## Ho8CN3O3 in R-3m
ML-DFT (r2SCAN) results
Poisson's ratio σ: 0.223

## monoclinic PdCrB in No. 12
ML-DFT (r2SCAN) results
LSPR quality factor −ε′/ε″ (λ = 633 nm): 0.11

## trigonal MoCa₂O₃ in No. 164
ML-r2SCAN+U and HSE06 results
ionic part of the relative permittivity: 8.1

## tetragonal Ba₄CsAs₃O in No. 140
ML-r2SCAN+rVV10 results
mh* (ab plane): 0.82 m_e